{"formula": "Ba5AuP2O", "sg": "Cmc21", "xc": "ML-HSE06 hybrid DFT", "predicted band gap [eV]": 0.0}
{"formula": "Ca2Ga5Ni17Au8", "sg": "C2/m", "xc": "ML-r2SCAN meta-GGA", "plasma frequency [eV]": 3.1}